Approximate values from a learned model for materials that may not exist.

* LiNbO₃·H₂O(001) (space group P2₁/m, monoclinic): ML-r²SCAN+rVV10 IP 7.15 eV